Estimates for ideal, clean interfaces

Q: What does ML-r²SCAN+rVV10 give for tetragonal TaP (103)/SiO$_2$ (100) [I$\bar{4}$2d] (remark: this method failed a lab check: work of separation)?
A: The W$_{sep}$ is 1.73 J m⁻².

Q: What does ML-r²SCAN+rVV10 give for monoclinic Pt$_3$Si (10$\bar{1}$)/palmierite-type Ba$_3$V$_2$O$_8$ (01$\bar{1}$2) (remark: this method failed a lab check: work of separation)?
A: The W$_{sep}$ is 1.27 J m⁻².

Task: estimate the ML-r²SCAN+rVV10 result for hexagonal LaGa$_2$ (0001)/bcc Li (110).
Answer: W$_{sep}$ 1.93 J m⁻²

Q: What does ML-r²SCAN+rVV10 give for Pnnm RuSb2(110) on Fm-3m Cs2GeF6(110)?
A: The W$_{sep}$ is 0.36 J m⁻².